# Predictions of a model fitted to DFT for known or invented materials

orthorhombic Al2GeO4F2 (No. 62), Mg atom occupying an Al lattice site (MgAl) by ML-HSE06 (remark: further charges may be stable) => charge-state transition level (0/-) referenced to the VBM 0.9 eV
rhombohedral magnesium metasilicate (MgSiO3) (No. 148), Li atom occupying a Mg lattice site (LiMg) by ML-HSE06 (remark: further charges may be stable) => charge-state transition level (0/-) referenced to the VBM 0.8 eV
orthorhombic BaCdF4 (No. 36), interstitial F (F_i) by ML-r2SCAN with HSE06 band edges (remark: further charges may be stable) => charge-state transition level (0/-) referenced to the VBM 1.5 eV
Sr4Ta2O9 (P21/c), O vacancy by ML-DD-RSH-CAM (remark: further charges may be stable) => charge-state transition level (0/-) referenced to the VBM 6.2 eV
rhombohedral tungsten disulfide (WS2) (No. 160), vanadium atom occupying a W lattice site by ML-HSE06 (remark: further charges may be stable) => charge-state transition level (0/-) referenced to the VBM 0.1 eV
tetragonal Mg2Cd3TeS4 (No. 119), Te monovacancy (VTe) by ML-r2SCAN+rVV10 with HSE06 band edges (remark: further charges may be stable) => charge-state transition level (0/-) referenced to the VBM 1.3 eV
NiGe2O5 (P-1), Gd on Ni's site by ML-DD-RSH-CAM (remark: further charges may be stable; 4f levels left out) => charge-state transition level (0/-) referenced to the VBM 5.6 eV
monoclinic indium sulfide (In2S3) (No. 12), Mg atom occupying an In lattice site (MgIn) by ML-HSE06 (remark: further charges may be stable) => charge-state transition level (0/-) referenced to the VBM 0.3 eV
Hg2Ga2Te3S (C2), S vacancy by ML-DD-RSH-CAM (remark: further charges may be stable) => charge-state transition level (0/-) referenced to the VBM 0.9 eV
tetragonal ZnAl2GeN4 (No. 121), Ti atom occupying an Al lattice site (TiAl) by ML-HSE06 (remark: further charges may be stable) => charge-state transition level (0/-) referenced to the VBM 4.2 eV
monoclinic strontium yttrium niobate (Sr2YNbO6) (No. 14), F atom occupying an O lattice site (FO) by ML-r2SCAN with HSE06 band edges (remark: further charges may be stable) => charge-state transition level (0/-) referenced to the VBM 4.7 eV
KCuMoO4(OH) (Pnma), O vacancy by ML-HSE06 (remark: further charges may be stable) => charge-state transition level (0/-) referenced to the VBM 3.5 eV
Zn2GeSiN4 (I-4), S on N's site by ML-r2SCAN with HSE06 band edges (remark: further charges may be stable) => charge-state transition level (0/-) referenced to the VBM 3.9 eV
monoclinic Sc4SeS5 (No. 12), I atom occupying a Se lattice site (ISe) by ML-r2SCAN with HSE06 band edges (remark: further charges may be stable) => charge-state transition level (0/-) referenced to the VBM 1.4 eV
monoclinic InAl2As3 (No. 9), Mg atom occupying an In lattice site (MgIn) by ML-DD-RSH-CAM (remark: further charges may be stable) => charge-state transition level (0/-) referenced to the VBM 0.0 eV
tetragonal MgGe2As2 (No. 105), Sn atom occupying an As lattice site (SnAs) by ML-r2SCAN+rVV10 with HSE06 band edges (remark: further charges may be stable) => charge-state transition level (0/-) referenced to the VBM 0.2 eV
orthorhombic Y2TiO5 (No. 62), Al atom occupying a Ti lattice site (AlTi) by ML-HSE06 (remark: further charges may be stable) => charge-state transition level (0/-) referenced to the VBM 1.0 eV
Zn2SiO4 (I-42d), Fe on O's site by ML-r2SCAN with HSE06 band edges (remark: further charges may be stable) => charge-state transition level (0/-) referenced to the VBM 4.4 eV
Sr7GeC6 (Pbcn), Ag on Ge's site by ML-r2SCAN with HSE06 band edges (remark: further charges may be stable) => charge-state transition level (0/-) referenced to the VBM 0.8 eV
orthorhombic GaAlAs2 (No. 26), As monovacancy (VAs) by ML-r2SCAN with HSE06 band edges (remark: further charges may be stable) => charge-state transition level (0/-) referenced to the VBM 1.0 eV
orthorhombic Ba2Ca4Co4Bi2O13 (No. 18), N atom occupying an O lattice site (NO) by ML-HSE06 (remark: further charges may be stable) => charge-state transition level (0/-) referenced to the VBM 0.9 eV
SrIn2P2 (P63/mmc), Ge on P's site by ML-HSE06 (remark: further charges may be stable) => charge-state transition level (0/-) referenced to the VBM 0.0 eV
tetragonal Li2BaSe2 (No. 84), Br atom occupying a Se lattice site (BrSe) by ML-r2SCAN+rVV10 with HSE06 band edges (remark: further charges may be stable) => charge-state transition level (0/-) referenced to the VBM 3.4 eV
LaYTe3 (Cmcm), Cr on Te's site by ML-HSE06 (remark: further charges may be stable) => charge-state transition level (0/-) referenced to the VBM 0.4 eV
orthorhombic Li2HgSnTe4 (No. 42), Li antisite on the Hg site (LiHg) by ML-HSE06 (remark: further charges may be stable) => charge-state transition level (0/-) referenced to the VBM 0.1 eV
αII-vanadyl phosphate, C atom occupying an O lattice site (C_O) by ML-HSE06 (remark: further charges may be stable) => charge-state transition level (0/-) referenced to the VBM 2.4 eV
monoclinic LaY7O12 (No. 15), Mg atom occupying an Y lattice site (MgY) by ML-HSE06 (remark: further charges may be stable) => charge-state transition level (0/-) referenced to the VBM 0.9 eV
cubic ScPdSb (No. 216), O atom occupying a Sb lattice site (OSb) by ML-HSE06 (remark: further charges may be stable) => charge-state transition level (0/-) referenced to the VBM 0.1 eV
tetragonal Ba4Ga2Te2S5 (No. 127), K atom occupying a Ba lattice site (KBa) by ML-r2SCAN+rVV10 with HSE06 band edges (remark: further charges may be stable) => charge-state transition level (0/-) referenced to the VBM 0.4 eV
orthorhombic barium hydroxide iodide (Ba(OH)I) (No. 62), N atom occupying an O lattice site (NO) by ML-r2SCAN+rVV10 with HSE06 band edges (remark: further charges may be stable) => charge-state transition level (0/-) referenced to the VBM 2.8 eV
orthorhombic SrCa(CO3)2 (No. 26), Li atom occupying a Ca lattice site (LiCa) by ML-r2SCAN with HSE06 band edges (remark: further charges may be stable) => charge-state transition level (0/-) referenced to the VBM 1.8 eV
tetragonal MgAl2SnN4 (No. 121), Mg antisite on the Al site (MgAl) by ML-HSE06 (remark: further charges may be stable) => charge-state transition level (0/-) referenced to the VBM 0.6 eV